Machine-learning estimates, not calculations

We ran surrogate HSE06 on the nearest-neighbour pair of Ge at a site normally held by W and Zr at a site normally held by W in 2H-WS2 (remark: shallow levels aren't counted) and found that its transition level above valence band (-2/-3) is 1.27 eV.
When one Ni atom in an interstitial position and the N-on-O substitution side by side in m-ZrO2 is calculated with ML-predicted HSE06 (remark: shallow levels aren't counted), the ε(+6/+5) above the valence band maximum is 1.09 eV.
We ran ML-estimated HSE06 on the Mn interstitial with a single O vacancy as its nearest neighbour in rutile SnO2 (remark: shallow levels aren't counted) and found that its thermodynamic +6/+5 level above the valence band is 0.02 eV.
When a Fe interstitial beside N on the O site in polar orthorhombic HfO2 is calculated with surrogate HSE06 (remark: shallow levels aren't counted), the location of ε(-1/-3) above the valence band edge is 5.58 eV.
We ran ML-predicted HSE06 on a F_i interstitial beside substitutional Si on the S sublattice in bulk 2H-MoS2 (remark: shallow levels aren't counted) and found that its -1/-2 charge-state transition energy above the VBM is 1.42 eV.
We ran ML-predicted HSE06 on substitutional chlorine on the antimony sublattice paired with magnesium in place of one gallium atom in zinc-blende GaSb (remark: shallow levels aren't counted) and found that its ε(0/-1) above the valence band maximum is 0.59 eV.
We ran ML-estimated HSE06 on interstitial nitrogen beside a sulfur atom occupying an oxygen site in cubic In2O3 (remark: shallow levels aren't counted) and found that its +6/+3 level relative to the VBM is 0.58 eV.
When Ta on the Al sublattice directly beside Si substituting for Al in wurtzite AlN is calculated with ML-predicted HSE06 (remark: shallow levels aren't counted), the 0/-1 thermodynamic level (from VBM) is 4.93 eV.
When the Ca_Cu-Zr_Cu complex in cuprite Cu2O is calculated with ML-estimated HSE06 (remark: shallow levels aren't counted), the transition level for +1/0 relative to the VBM is 1.39 eV.
We ran ML-predicted HSE06 on Br at an O site paired with Na replacing a Ti atom in anatase (TiO2) (remark: shallow levels aren't counted) and found that its energy of the 0/-2 transition above the valence band top is 1.54 eV.
We ran surrogate HSE06 on tungsten in place of one yttrium atom paired with a Li_i interstitial in cubic Y2O3 (remark: shallow levels aren't counted) and found that its E(0/-1) − E_VBM is 4.9 eV.
When the C_Si-Cr_i pair in α-quartz SiO2 (space group P3221) is calculated with ML-HSE06 (remark: shallow levels aren't counted), the transition level above valence band (-1/-2) is 7.29 eV.
When a single Sn atom replacing Si next to Be on the Si sublattice in beta-Si3N4 (space group P63/m) is calculated with ML-estimated HSE06 (remark: shallow levels aren't counted), the transition level above valence band (-2/-4) is 5.03 eV.
We ran estimated HSE06 on the Cl_Si-P_C pair in 4H-SiC (remark: shallow levels aren't counted) and found that its +4/+3 charge-state transition energy above the VBM is 0.07 eV.
When a phosphorus atom occupying an aluminum site paired with a missing aluminum atom in theta-Al2O3 (space group C2/m) is calculated with ML-estimated HSE06 (remark: shallow levels aren't counted), the transition level above valence band (0/-1) is 1.56 eV.
When Mn on Hf's site next to interstitial Mn in HfSiO4 (space group I41/amd) is calculated with surrogate HSE06 (remark: shallow levels aren't counted), the transition level above valence band (0/-1) is 4.21 eV.
We ran ML-predicted HSE06 on a complex of an Al_W substitution and a C atom occupying a W site in bulk 2H-WSe2 (remark: shallow levels aren't counted) and found that its (-2/-3) level measured from the valence band maximum is 1.02 eV.
When Na at an interstitial site and the O-on-Si substitution side by side in SiGe, ordered as zinc blende (the real alloy is random) is calculated with estimated HSE06 (remark: shallow levels aren't counted), the +1/0 level relative to the VBM is 0.6 eV.
When S on As's site next to interstitial Co in zinc-blende GaAs is calculated with surrogate HSE06 (remark: shallow levels aren't counted), the location of ε(+2/0) above the valence band edge is 1.15 eV.
We ran ML-predicted HSE06 on Al in place of one In atom paired with Mg at an In site in InGaZnO4 (space group P2/m) (an ordered alloy) (remark: shallow levels aren't counted) and found that its transition level above valence band (0/-1) is 0.62 eV.
We ran ML-estimated HSE06 on a complex of a Mg_Zr substitution and substitutional N on the O sublattice in Hf0.5Zr0.5O2 in hafnia's polar orthorhombic form, with Hf and Zr in alternate (001) planes (remark: shallow levels aren't counted) and found that its -1/-3 level relative to the VBM is 2.53 eV.
We ran ML-predicted HSE06 on substitutional tantalum on the beryllium sublattice next to a cobalt interstitial in wurtzite BeO (remark: shallow levels aren't counted) and found that its +3/+2 thermodynamic level (from VBM) is 3.26 eV.
We ran ML-predicted HSE06 on one Li atom in an interstitial position in the first coordination shell of an extra H atom between lattice sites in silicon (remark: shallow levels aren't counted) and found that its +2/0 level relative to the VBM is 0.09 eV.
We ran estimated HSE06 on the Br_O substitutional defect directly beside Ga on the Mg sublattice in MgO (space group Fm-3m) (remark: shallow levels aren't counted) and found that its transition level above valence band (+2/0) is 4.98 eV.